Machine-learning estimates, not calculations

Task: estimate the surrogate HSE06 result for zirconium replacing a tin atom beside germanium replacing a tin atom in alpha-SnO.
Answer: binding energy at E_F = mid-gap 0.03 eV

Q: What does estimated HSE06 give for a nearest-neighbor pair of a Si atom occupying a B site and Fe on the B site in zinc-blende BN?
A: The binding energy (positive if they attract) (Fe_B(0) + Si_B(+1) → Fe_B–Si_B(+1)) is 0.1 eV.

Q: What does ML-estimated HSE06 give for the nearest-neighbour configuration of substitutional C on the Ga site and one C atom in an interstitial position in wurtzite GaN?
A: The E_B (neutral) is 3.64 eV.

Q: What does surrogate HSE06 give for substitutional Be on the Si site next to substitutional F on the O site in Si2N2O (space group Cmc21)?
A: The binding energy with pair and constituents neutral is 5.8 eV.

Q: What does estimated HSE06 give for the Hf_Ga-Se_O pair in monoclinic Ga2O3?
A: The binding energy in the neutral charge state is -0.4 eV.

Q: What does ML-predicted HSE06 give for a fluorine atom at an interstitial site next to interstitial sodium in α-quartz SiO2 (space group P3221)?
A: The binding energy (positive if they attract) (F_i(-1) + Na_i(-1) → F_i–Na_i(-2)) is -0.08 eV.

Task: estimate the ML-estimated HSE06 result for a vacancy on the In site beside N on the P site in zinc-blende InP.
Answer: charge-conserving binding energy for N_P(0) + v_In(-1) → N_P–v_In(-1) 0.39 eV

Task: estimate the ML-predicted HSE06 result for Ti substituting for Hf and Ca occupying one Zr site on neighbouring sites in HfZrO4 (space group Pc) (an ordered alloy).
Answer: energy lowering upon pairing, Ca_Zr(-2) + Ti_Hf(-1) → Ca_Zr–Ti_Hf(-3) -0.19 eV

Q: What does ML-HSE06 give for the O monovacancy adjacent to Si on the O sublattice in monoclinic HfO2?
A: The energy released by the reaction Si_O(+2) + v_O(+2) → Si_O–v_O(+4) is 0.66 eV.

Task: estimate the surrogate HSE06 result for one Ca atom in place of a host F atom paired with Nb at a site normally held by Ca at nearest-neighbour distance in fluorite CaF2.
Answer: fixed-charge binding energy for Ca_F(+3) + Nb_Ca(+1) → Ca_F–Nb_Ca(+4) 0.19 eV

Task: estimate the surrogate HSE06 result for Sc on Ga's site next to interstitial Ni in CuAu-I ordered InGaAs2 (space group P-4m2) (an ordered alloy).
Answer: pair binding energy (Sc_Ga(0) + Ni_i(0) → Sc_Ga–Ni_i(0)) 0.18 eV

Q: What does ML-HSE06 give for the first-neighbour pair formed by substitutional Ge on the Zn site and Cl substituting for O in wurtzite ZnO?
A: The binding energy in the neutral charge state is 0.05 eV.

Task: estimate the estimated HSE06 result for a carbon atom at an interstitial site beside selenium at an oxygen site in bixbyite In2O3 (space group Ia-3).
Answer: binding energy (positive if they attract) (Se_O(0) + C_i(0) → Se_O–C_i(0)) 0.31 eV

Task: estimate the estimated HSE06 result for Mg at a site normally held by Si in the first coordination shell of Zr substituting for Si in beta-Si3N4.
Answer: complex binding energy, Mg_Si(-2) + Zr_Si(0) → Mg_Si–Zr_Si(-2) 0.06 eV

Task: estimate the ML-HSE06 result for O on Ge's site next to interstitial O in germanium.
Answer: binding energy (Fermi level at the valence band's top) 0.95 eV

Task: estimate the estimated HSE06 result for a single Ta atom replacing Zr immediately neighbouring the Nb_Zr substitutional defect in monoclinic ZrO2.
Answer: fixed-charge binding energy (q = +2) -0.1 eV

Q: What does ML-predicted HSE06 give for B substituting for Si next to P replacing a Hf atom in hafnon, HfSiO4?
A: The binding energy with the Fermi level at the conduction band's bottom is -0.63 eV.

Q: What does estimated HSE06 give for an extra Li atom between lattice sites with one Ag atom in place of a host Sc atom as its nearest neighbour in cubic Sc2O3?
A: The complex binding energy for total charge +2 is 0.12 eV.

Task: estimate the ML-HSE06 result for the Fe_Al-H_i complex in wurtzite AlN (space group P63mc).
Answer: binding energy (Fermi level at the valence band's top) -0.15 eV

Task: estimate the estimated HSE06 result for a Cu interstitial beside C at a Si site in 4H-SiC.
Answer: Fermi-level-dependent binding energy at the conduction band's bottom 1.47 eV

Task: estimate the ML-estimated HSE06 result for a single Ga vacancy directly beside P occupying one Sb site in zinc-blende GaSb (space group F-43m).
Answer: complex binding energy for total charge -1 0.15 eV

Q: What does ML-estimated HSE06 give for C on O's site next to C on O's site in cuprite Cu2O?
A: The binding energy (positive if they attract) (C_O(0) + C_O(0) + h⁺ → C_O–C_O(+1)) is 1.63 eV.

Task: estimate the ML-predicted HSE06 result for F on As's site next to Mg on Ga's site in zinc-blende GaAs.
Answer: neutral complex dissociation energy 2.11 eV

Task: estimate the ML-estimated HSE06 result for a nearest-neighbor pair of a Zr_Sn substitution and Na in place of one Sn atom in cassiterite (SnO2).
Answer: binding energy (positive if they attract) (between neutral defects) 0.81 eV

Task: estimate the estimated HSE06 result for the Ni_i-Ni_i pair in silicon.
Answer: binding energy (positive if they attract) (Ni_i(0) + Ni_i(0) → Ni_i–Ni_i(0)) 0.12 eV

Task: estimate the ML-predicted HSE06 result for Nb on W's site next to Ti on W's site in bulk 2H-WSe2.
Answer: energy lowering upon pairing, Nb_W(-1) + Ti_W(-2) → Nb_W–Ti_W(-3) -1.05 eV

Q: What does surrogate HSE06 give for the nearest-neighbour pair of interstitial Cu and an interstitial Co atom in rhombohedral LaAlO3 (space group R-3c)?
A: The binding energy for E_F pinned at mid-gap is 0.29 eV.

Q: What does ML-HSE06 give for interstitial H next to interstitial Li in crystalline InGaZnO4, with Ga and Zn ordered in rows?
A: The defect-pair binding energy for H_i(+1) + Li_i(+1) → H_i–Li_i(+2) is -0.17 eV.

Task: estimate the estimated HSE06 result for the nearest-neighbour pair of Y at a site normally held by La and a single F interstitial in hexagonal La2O3.
Answer: binding energy with the Fermi level at mid-gap 0.23 eV

Q: What does ML-estimated HSE06 give for Fe on Al's site next to Si on As's site in zinc-blende AlAs (space group F-43m)?
A: The binding energy of the complex formed via Fe_Al(-1) + Si_As(-1) → Fe_Al–Si_As(-2) is -0.48 eV.

Q: What does ML-estimated HSE06 give for the 1NN complex of one N atom in place of a host O atom with S occupying one O site in tetragonal SrTiO3?
A: The binding energy (positive if they attract) (Fermi level at the conduction band's bottom) is -0.07 eV.

Task: estimate the estimated HSE06 result for a nearest-neighbor pair of a Te_O substitution and Mg replacing a Ti atom in anatase TiO2 (space group I41/amd).
Answer: Fermi-level-dependent binding energy at the host's own trapped hole's level 1.12 eV